{"compound": "La-Mg-Bi compound LaMg₃Bi₃", "space_group": "R-3", "system": "yttrium on the lanthanum site", "method": "ML-r2SCAN+rVV10 with HSE06 band edges", "remark": "further charges may be stable", "transition level above valence band (0/-1) [eV]": 1.2}